Compound; Symmetry; Functional; Zero-point vibrational energy (ZPVE) [meV per atom]
RbCuO4; I41/a; ML-r2SCAN; 64
Mg14GaSi; P-6m2, #187; ML-r2SCAN; 33
Ca2CuSe3; Immm, #71; ML-r2SCAN; 26
SrAg2SnSe4; I222, #23; ML-r2SCAN+rVV10; 21
Mn2CuAsO4; P1; ML-r2SCAN; 55
Mg2Nb2VO8; C2/c, #15; ML-r2SCAN+U; 71
Hf2CO; R-3m, #166; ML-r2SCAN; 60
B50Pt3Rh; Amm2; ML-r2SCAN; 120
Sc2SnS4; Pnma, #62; ML-r2SCAN; 36
Sn4Pt8Se21F3; C2/m, #12; ML-r2SCAN+rVV10; 30
Be3WN4; Pmn21; ML-r2SCAN; 102
LaTa7PtO21; P-6c2, #188; ML-r2SCAN; 69